# Output of a DFT surrogate for known or invented materials

| Formula | Method | Remark | Result |
|---|---|---|---|
| junction between SrxPb1−xHfO3 (x = 0.5) and AgTaO3 on KTa0.75Nb0.25O3(001) | an ML model of a dielectric-dependent hybrid+SOC | this method failed a lab check | valence band step from AgTaO3 to Sr0.5Pb0.5HfO3 0.28 eV |
| P63/mmc MnSb(10-11) on P63/mmc Tl(10-11) | ML-r2SCAN+rVV10 | this method failed a lab check | work of separation 1.34 J/m² |